According to ML-r2SCAN, La4Hf3In4Cu6Rh (space group P-3m1) has a hydrostatic bulk modulus of 83 GPa.